Compound & Space group & Theory & Remark & Result \\
\hline
HfIr2Rh & P4/mmm & ML-r2SCAN & - & plasma frequency along the direction where it is lowest 5.81 eV \\
Rb₂HfO₂(O₂) & No. 15 & ML-r²SCAN shifted to the HSE06 gap + SOC & - & Abbe coefficient 48.8 \\
Li₃Sc(BO₃)₂ & No. 14 & ML-r2SCAN & - & vibrational Helmholtz free energy at 200 K 90.8 meV per atom \\
TiAl(101) on HfSi(210) (FeB structure) & - & ML-r²SCAN+rVV10 & this method failed a lab check & contact angle θ 58 ° \\